# Predictions of a model fitted to DFT for real and hypothetical materials

[ML-r2SCAN+rVV10] C13H17NO4 in P-1: energy offset between the first and second valence bands = 0.071 eV
[ML-HSE06 + SOC] InxGa1−xAs (x = 0.5)/InAs heterojunction on a (001) InP substrate: estimated band gap of In0.5Ga0.5As = 0.64 eV
[ML-DFT (r2SCAN)] SrZn12 in C2: transverse elastic wave velocity v_t = 2.54 km s⁻¹
[ML-DFT (r2SCAN)] LiAu3Y4 in P63mc: solar energy absorption of an opaque layer = 41.8 %
[ML-DFT (r2SCAN)] ScPt6Cu in Fm-3m: interband ε_2 at 2 eV = 23.0
[ML-r2SCAN+rVV10] HfO2(10-1) [P21/c] grown on GaP(110) [F-43m]: interface dipole = -0.99 eV
[ML-DFT (r2SCAN)] LaYPd4 in F-43m: formation energy with SOC = -0.80 eV atom⁻¹
[ML-DFT (r2SCAN)] MgTiMnBeN4 in P4/mmm: maximum local magnetic moment = 2.42 μ_B
[ML-r2SCAN+rVV10] Cr(110)/MgTiO3(0001) (remark: this method failed a lab check): θ_c = 127 deg
[ML-DFT (r2SCAN)] GeTa2F12 in P213: mean energy of the longitudinal polar phonons = 40.4 meV
[ML-r2SCAN+U and HSE06] Ca2FeGe2O7 in P-421m: vibrational frequency with the highest IR intensity = 702 1/cm
[ML-DFT (r2SCAN)] RuIrF6 in P312: energy width of the spin-wave spectrum = 4.6 meV
[ML-r2SCAN+rVV10] TaN(10-10) [P-6m2] grown on BAs(110) [F-43m]: smallest cross-interface atomic separation = 1.54 angstrom
[ML-DFT (r2SCAN)] BaCa2V2S8(10-1) slab in P21/c: direction-averaged surface stress (tensile positive) = 0.38 N/m
[ML-DFT (r2SCAN)] Nb2Ru in P-3m1: interband ε_2 at 0.75 eV = 62
[ML-DFT (r2SCAN)] Ba3Rh4Zn2 in C2/m: minimum unscreened plasma frequency = 1.52 eV
[ML-DFT (r2SCAN)] Ba2InTe3Br in P4/nmm: phonon band center = 86 1/cm
[ML-r2SCAN+rVV10 and r2SCAN] CaB2Se4 in Cccm: hole-polaron binding energy E_b = 35 meV
[ML-r2SCAN+rVV10] AsInGeS4 in P21: Debye velocity = 2.11 km s⁻¹
[ML-r2SCAN+rVV10] Sn6Bi5Te in C2/m: DOS(E_F) (with SOC) = 0.482 per eV per atom
[ML-DFT (r2SCAN)] La13C2 in P-1: Debye temperature θ_D = 155 K
[ML-r2SCAN+rVV10 shifted to the HSE06 gap] W3H5N4TlO6 in P21/c: theoretical maximum power conversion efficiency of a 0.5 μm thick solar cell from direct absorption = 0.7 %
[ML-DFT (r2SCAN)] C4H12BrN in P4/nmm, calculated at 300 K: C_V/V = 1.70 MJ/(m³ K)
[ML-DFT (r2SCAN)] La2SiO4(HfN2) in P21/c: minimum phonon thermal conductivity = 1.26 W/(m K)